Approximate values from a learned model for real and hypothetical materials (not first-principles results):

La₂₈.₁Zr₁₄.₅O₃₀.₅N₂₇ glass / ML-DFT (r2SCAN) (remark: a learned potential made the glass) / low-frequency dielectric constant 28.1
(215)-oriented ordered MnGa₀.₅Al₀.₅ surface [P4/mmm] / ML-DFT (r2SCAN) / work function φ 4.32 eV
In-Zn-Si-Sn-O glass (cation ratio In:Zn:Si:Sn = 39:28:17:16) / ML-r2SCAN+rVV10 (remark: a learned potential made the glass) / Young's modulus 100 GPa
Al4GeO8 [C2/m], Gd on Ge's site / ML-r2SCAN with HSE06 band edges (remark: further charges may be stable; 4f levels left out) / ε(0/−1) − Ev 1.82 eV
CoZn2Si [P63/mmc], (10-12) surface / ML-DFT (r2SCAN) / E_surf 1.40 J/m²
K2NpAl2O7 [C2/m] / ML-DFT (r2SCAN) / bulk modulus K 68 GPa
InBi on c-BN(001) / ML-r2SCAN with HSE06 band edges (remark: this method failed a lab check) / electron barrier height 3.32 eV
CoRh3Bi4 [P21/m], neutral Bi vacancy, Bi-rich / ML-DFT (r2SCAN) / formation energy 1.90 eV
ordered Cr₄FeSn₀.₅Ge₀.₅S₈ [P1] / ML-DFT (r2SCAN) (remark: without LO-TO splitting) / highest Γ-point phonon frequency 371 cm^-1
(101̄0)-oriented AuPdZnTi₂ surface [P6₃mc] / ML-DFT (r2SCAN) / E_ads of OH (r2SCAN) -2.25 eV
Li3P7 [P212121], C on P's site, in the growth that favours it most / ML-r2SCAN with HSE06 band edges (remark: further charges may be stable) / formation energy with the Fermi level at midgap 1.89 eV
Sr3TbGa6Ge2 [P-6c2] / ML-r2SCAN+rVV10 / bulk modulus K 57 GPa
TaOI2 [C2/m], N on O's site / ML-hybrid DFT (HSE06) (remark: further charges may be stable) / ε(0/−1) − Ev 0.56 eV
CdTeS₃ [P2₁/c] / ML-hybrid DFT (HSE06) / estimated band gap 2.57 eV
SnFeZnLaO₆ [Pc] / ML-r2SCAN+U (remark: without LO-TO splitting) / highest Γ-point phonon frequency 685 cm^-1
CdS(101̄0)/HfAl₃ interface / ML-DFT (r2SCAN) / interfacial energy γ 0.52 J/m²
Si₂₅C₂₃ [P3m1] / ML-GW (G0W0@r2SCAN) / estimated band gap 1.99 eV
Pm₃P₆PbBr₃O₁₉ [P1̄] / ML-DFT (r2SCAN) / ion-clamped dielectric constant 3.14
junction between Ca₀.₅Pb₀.₅Zr₀.₅Hf₀.₅O₃ and KNbO₃, coherently strained to (001)-oriented NdScO₃ / an ML model of a dielectric-dependent hybrid + spin-orbit coupling (remark: this method failed a lab check) / conduction band offset of KNbO₃ with respect to Ca₀.₅Pb₀.₅Zr₀.₅Hf₀.₅O₃ -2.50 eV
CrMnYO₅ [Pbam] / ML-r2SCAN+U (remark: without LO-TO splitting) / highest Γ-point phonon frequency 749 cm^-1
Ia-3 Lu2O3(110) on Pnnm InS(010) / ML-r2SCAN+rVV10 with HSE06 band edges / valence band offset of Lu₂O₃ with respect to InS -1.79 eV
C₁₀H₉Br₄N₃Pt [P2₁/m] / ML-r2SCAN+rVV10 / mh 3.7 m₀
GaRe [Pm3̄m] / ML-DFT (r2SCAN) / shear elastic modulus 73 GPa
TlNaCl₄ [I4₁/a] / ML-hybrid DFT (HSE06) / ion-clamped dielectric constant 3.15